* Fe(110) on KBr(001) (rock salt structure): ML-r²SCAN+rVV10 interfacial distance 2.8 Å
* Cr(110)–MoO2(010) interface: ML-r²SCAN+rVV10 interfacial distance 1.2 Å
* Al(001)–LiTaO3(11−20) interface: ML-r²SCAN+rVV10 interfacial distance 1.5 Å
* Ca(001)–VB(111) interface: ML-r²SCAN+rVV10 interfacial distance 2.2 Å
* Ca(111) on Mg-ended KMgF3(001) (cubic perovskite structure): ML-r²SCAN+rVV10 interfacial distance 2.4 Å
* Fe(110) on WB(112) (α-MoB structure): ML-r²SCAN+rVV10 interfacial distance 1.6 Å
* In(101)–LaScO3(001) interface: ML-r²SCAN+rVV10 interfacial distance 2.3 Å
* Ag(001)–Ta2Si(112) interface: ML-r²SCAN+rVV10 interfacial distance 1.9 Å